## ZnMn(CO3)2 [R-3], neutral O vacancy, O-rich
ML-DFT (r2SCAN) results
ΔE_f: 4.70 eV

## CuGd₄O₇ [P-1, no. 2], neutral O vacancy (V_O), O-rich conditions
ML-DFT (r2SCAN) results
ΔE_f: 2.84 eV

## Mg₃V₃C [Fd-3m, no. 227], neutral vanadium vacancy (Vac_V), V-rich conditions
ML-DFT (r2SCAN) results
ΔE_f: 2.18 eV

## KBa₆SrPu₃Te₃ [R3, no. 146], neutral Te vacancy (V_Te), Te-rich conditions
ML-r²SCAN+rVV10 results
ΔE_f: 4.62 eV

## Hg3Bi2P4 [C2/m], neutral P vacancy, P-rich
ML-r²SCAN+rVV10 results
ΔE_f: 0.74 eV

## ScAu2 [I4/mmm], neutral Sc vacancy, Sc-rich
ML-DFT (r2SCAN) results
ΔE_f: 3.68 eV

## Sr₂NaAgAs₂ [Pmma, no. 51], neutral Ag vacancy (V_Ag), Ag-rich conditions
ML-r²SCAN+rVV10 results
ΔE_f: 0.54 eV

## Ag3Ba6O6(BO3) [P-62m], neutral O vacancy, O-rich
ML-hybrid DFT (HSE06) results
ΔE_f: 3.10 eV

## La₄AsPSe₂ [P2/m, no. 10], neutral P vacancy (V_P), P-rich conditions
ML-r²SCAN+rVV10 results
ΔE_f: 4.59 eV

## Fr₂CdS₂ [Pbcn, no. 60], neutral Fr vacancy (V_Fr), Fr-rich conditions
ML-DFT (r2SCAN) results
ΔE_f: 3.41 eV

## CoBiO(BO₃) [Pnma, no. 62], neutral O vacancy (V_O), O-rich conditions
ML-DFT (r2SCAN) results
ΔE_f: 4.25 eV

## Mn4SbTe4 [I-4], neutral Te vacancy, Te-rich
ML-DFT (r2SCAN) results
ΔE_f: 2.66 eV